# Learned estimates of DFT results (not calculations)

ML-r²SCAN with hybrid band edges run on a-Sr0.7Al0.3O1.15 deposited on 4H-SiC (remark: a learned potential made the glass; this method failed a lab check) finished: electron barrier = 0.18 eV
ML-r2SCAN run on Fr3Fe2F9 (space group P-3m1) finished: electron effective mass = 47 m_e
ML-r²SCAN+rVV10 run on orthorhombic Ba2 O7 Ta2 (space group Cmcm, No. 63), (010)-oriented surface finished: ionization potential = 7.30 eV
ML-r²SCANh run on CdY2(SeO3)4 (space group P1) finished: electronic permittivity = 3.17
ML-r²SCAN on a learned potential's paths run on tetragonal Mn1 Nb2 Ni9 (space group P4/mmm, No. 123), Ni vacancy hopping, path: the easiest finished: migration barrier = 1.39 eV
ML-r²SCAN+rVV10 with HSE06 band edges run on Bi2Se3O10(100) [C2/c]/SiGe(110) [F-43m] junction finished: valence offset (film less substrate) = -3.24 eV
ML-HSE06 run on monoclinic Ge2 Se1 Te1 (space group Pm, No. 6), N_{Te} (remark: further charges may be stable) finished: transition level above valence band (0/-1) = 0.00 eV
ML-r²SCAN with hybrid band edges run on amorphous In2Si2O7 on Ge (remark: a learned potential made the glass; this method failed a lab check) finished: electron barrier = 0.95 eV